orthorhombic HgBeSe2 (Pmm2), (010)-oriented surface by ML-r2SCAN meta-GGA -> surface energy 0.25 J/m2